Task: estimate the ML-r2SCAN result for the (110) facet of Zr2Mn4Ag6Pd15 (I4/mmm, No. 139).
Answer: E_vac − E_F 4.44 eV

Q: What does ML-r2SCAN give for LaAcBeS4 (Imma, No. 74)?
A: The electron effective mass is 0.49 m_0.

Q: What does ML-r2SCAN give for Mg2Mn2AgPt17 (C2/m)?
A: The estimated E_gap is 0.00 eV.

Task: estimate the ML-r2SCAN result for amorphous Ge16Te47Se19S18 (remark: a learned potential made the glass).
Answer: ε(0) 17.2